{"compound": "Sc2MnAl15Rh2", "space_group": "R-3m", "method": "ML-r2SCAN meta-GGA", "400–700 nm absorption cross section per volume of a sphere in water in the small-particle limit [μm²/μm³]": 10.8}
{"compound": "ordered Y2SiSe0.5S0.5", "space_group": "No. 8", "method": "ML-r2SCAN meta-GGA", "400–700 nm absorption cross section per volume of a sphere in water in the small-particle limit [μm²/μm³]": 16.4}
{"compound": "BiInAs2Te4", "space_group": "I-4m2", "method": "ML-r2SCAN+rVV10", "400–700 nm absorption cross section per volume of a sphere in water in the small-particle limit [μm²/μm³]": 9.5}
{"compound": "GaNb14Rh", "space_group": "No. 65", "method": "ML-r2SCAN meta-GGA", "400–700 nm absorption cross section per volume of a sphere in water in the small-particle limit [μm²/μm³]": 12.7}
{"compound": "Sr2AuGa", "space_group": "Cmmm", "method": "ML-r2SCAN meta-GGA", "400–700 nm absorption cross section per volume of a sphere in water in the small-particle limit [μm²/μm³]": 38.3}
{"compound": "AlRuYZr2", "space_group": "No. 81", "method": "ML-r2SCAN meta-GGA", "400–700 nm absorption cross section per volume of a sphere in water in the small-particle limit [μm²/μm³]": 13.2}
{"compound": "GaNbNi6", "space_group": "No. 123", "method": "ML-r2SCAN meta-GGA", "400–700 nm absorption cross section per volume of a sphere in water in the small-particle limit [μm²/μm³]": 11.1}
{"compound": "ordered LaCu2Ga0.5Al0.5", "space_group": "No. 164", "method": "ML-r2SCAN meta-GGA", "400–700 nm absorption cross section per volume of a sphere in water in the small-particle limit [μm²/μm³]": 24.3}
{"compound": "FeLaNP", "space_group": "No. 129", "method": "ML-r2SCAN meta-GGA", "400–700 nm absorption cross section per volume of a sphere in water in the small-particle limit [μm²/μm³]": 11.2}
{"compound": "S4Se2V2W", "space_group": "No. 156", "method": "ML-r2SCAN+rVV10", "400–700 nm absorption cross section per volume of a sphere in water in the small-particle limit [μm²/μm³]": 7.01}
{"compound": "CaPd4Si3Sr2", "space_group": "No. 115", "method": "ML-r2SCAN meta-GGA", "400–700 nm absorption cross section per volume of a sphere in water in the small-particle limit [μm²/μm³]": 29.0}
{"compound": "Pd3Zn5", "space_group": "No. 123", "method": "ML-r2SCAN meta-GGA", "400–700 nm absorption cross section per volume of a sphere in water in the small-particle limit [μm²/μm³]": 27.7}
{"compound": "C3PTi4", "space_group": "No. 194", "method": "ML-r2SCAN meta-GGA", "400–700 nm absorption cross section per volume of a sphere in water in the small-particle limit [μm²/μm³]": 12.2}
{"compound": "AgBi4Ir", "space_group": "No. 123", "method": "ML-r2SCAN meta-GGA", "400–700 nm absorption cross section per volume of a sphere in water in the small-particle limit [μm²/μm³]": 12.5}
{"compound": "SrNi2Sb", "space_group": "Cmcm", "method": "ML-r2SCAN meta-GGA", "400–700 nm absorption cross section per volume of a sphere in water in the small-particle limit [μm²/μm³]": 25.3}
{"compound": "ordered In0.5Ga4.5RePd", "space_group": "No. 62", "method": "ML-r2SCAN meta-GGA", "400–700 nm absorption cross section per volume of a sphere in water in the small-particle limit [μm²/μm³]": 9.1}